Estimates for ideal, clean interfaces

[estimated r²SCAN+rVV10] I-42d CuBS2(101) on P21/c TaON(100): work of separation W_sep = 0.75 J/m^2
[estimated r²SCAN+rVV10] hafnium nitride (100) on thorium mononitride (111): work of separation W_sep = 2.69 J/m^2
[estimated r²SCAN+rVV10] P6/mmm CoSn(0001) on Pm-3m VIr3(111): work of separation W_sep = 5.25 J/m^2
[estimated r²SCAN+rVV10] P63/mmc Mo2GaC(10-10) on F-43m BN(110) (remark: this method failed a lab check: work of separation): work of separation W_sep = 1.13 J/m^2
[estimated r²SCAN+rVV10] LiPd(0001) on samarium oxysulfide (011̄1) (remark: this method failed a lab check: work of separation): work of separation W_sep = 1.67 J/m^2
[estimated r²SCAN+rVV10] Fm-3m LuS(100) on P63/mmc Nd(0001): work of separation W_sep = 1.38 J/m^2
[estimated r²SCAN+rVV10] Nb₂₁S₈(100) on barium hydride (001) (remark: this method failed a lab check: work of separation): work of separation W_sep = 1.43 J/m^2
[estimated r²SCAN+rVV10] tetragonal barium titanate (110) on aluminum fluoride (101̄4): work of separation W_sep = 1.85 J/m^2
[estimated r²SCAN+rVV10] YNi₂(111) on trinickel boride (010): work of separation W_sep = 4.28 J/m^2
[estimated r²SCAN+rVV10] beryllium(0001) on RbSmS₂(101̄4) (remark: this method failed a lab check: work of separation): work of separation W_sep = 0.9 J/m^2
[estimated r²SCAN+rVV10] lanthanum(001) on top of niobium monoboride (111) (remark: this method has passed no lab check, and failed one on pairs that react): work of separation W_sep = 2.9 J/m^2
[estimated r²SCAN+rVV10] cobalt monosilicide (111) on aluminum nitride (0001)B (remark: this method failed a lab check: work of separation): work of separation W_sep = 2.87 J/m^2
[estimated r²SCAN+rVV10] rhodium(110) on hafnium digermanide (010): work of separation W_sep = 5.02 J/m^2
[estimated r²SCAN+rVV10] HfSiS(001) on rhenium(0001): work of separation W_sep = 1.94 J/m^2
[estimated r²SCAN+rVV10] thorium monoselenide (100) on boron arsenide (110) (remark: this method failed a lab check: work of separation): work of separation W_sep = 1.57 J/m^2
[estimated r²SCAN+rVV10] Pnma PtSi(101) on Cmcm NiB(111): work of separation W_sep = 2.46 J/m^2
[estimated r²SCAN+rVV10] copper(111) on cubic boron nitride (111)A (remark: this method failed a lab check: work of separation): work of separation W_sep = 1.97 J/m^2
[estimated r²SCAN+rVV10] Ni₃Sn₄(001) on monoclinic alumina(100) (remark: this method failed a lab check: work of separation): work of separation W_sep = 0.51 J/m^2
[estimated r²SCAN+rVV10] Cmcm YSi(111) on P-421m AgYTe2(100) (remark: this method failed a lab check: work of separation): work of separation W_sep = 0.96 J/m^2
[estimated r²SCAN+rVV10] TiRu(100) on tantalum triselenide (101̄): work of separation W_sep = 2.84 J/m^2
[estimated r²SCAN+rVV10] R-3m Ba3P2O8(0001) on F-43m GaP(110): work of separation W_sep = 0.34 J/m^2
[estimated r²SCAN+rVV10] molybdenum digermanide (001) on tungsten ditelluride (001): work of separation W_sep = 1.26 J/m^2
[estimated r²SCAN+rVV10] ditantalum boride (101) on bismuth niobate (010) (remark: this method failed a lab check: work of separation): work of separation W_sep = 2.63 J/m^2
[estimated r²SCAN+rVV10] F-43m SiC(110) on Fm-3m SnTe(111): work of separation W_sep = 1.22 J/m^2